Surrogate-model predictions

[surrogate DFT-HSE06] monoclinic hafnia, H interstitial adjacent to a Sn dopant on a Hf site: binding energy (positive if they attract) (Fermi level at the host's own trapped hole's level) = 0.05 eV